Estimated by a model fitted to DFT

[estimated HSE06] β-Ga2O3 in C2/m, Li on Ga's site next to Se on O's site: binding energy (> 0 is attractive) for neutral defects = 2.68 eV
[estimated HSE06] zircon-type hafnium orthosilicate, H–Cl complex (Hᵢ–Cl_O): binding energy (> 0 is attractive) for EF at the CBM = 0.04 eV
[estimated HSE06] wurtzite AlN in P63mc, Ca on Al's site next to Cd on Al's site: binding energy (> 0 is attractive) for neutral defects = 0.29 eV
[ML-estimated HSE06] hexagonal gallium(III) nitride, Hf–Ca complex (HfGa–CaGa): binding energy (> 0 is attractive) for EF at midgap = 0.57 eV